Values estimated by a neural network for possibly hypothetical materials (not simulated directly).

Task: estimate the ML-r²SCAN+rVV10 result for monoclinic Sn$_{2}$SiO$_{4}$ (space group C2).
Answer: average electron effective mass 0.81 mₑ

Task: estimate the ML-r²SCAN+rVV10 result for monoclinic cadmium mercury iodide (Cd$_{2}$HgI$_{6}$) (space group C2/m).
Answer: average electron effective mass 0.48 mₑ

Q: What does ML-r2SCAN give for cubic indium mercury fluoride (In$_{2}$HgF$_{6}$) (space group Fm-3m)?
A: The average electron effective mass is 0.51 mₑ.

Task: estimate the ML-r²SCAN+rVV10 result for C4H12Cl4S2Zr (space group Cc).
Answer: average electron effective mass 18.4 mₑ

Q: What does ML-r²SCAN+rVV10 give for triclinic lanthanum tin oxide (La$_{12}$Sn$_{5}$O$_{28}$) (space group P1)?
A: The average electron effective mass is 0.62 mₑ.

Task: estimate the ML-r²SCAN+rVV10 result for RbAgUSe3 (space group Cmcm).
Answer: average electron effective mass 4.2 mₑ

Q: What does ML-r²SCAN+U+rVV10 give for HgZn5Cl12 (space group C2/m)?
A: The average electron effective mass is 0.58 mₑ.

Task: estimate the ML-r²SCAN+rVV10 result for orthorhombic thallium cerium copper selenide (TlCeCuSe$_{3}$) (space group Cmcm).
Answer: average electron effective mass 29 mₑ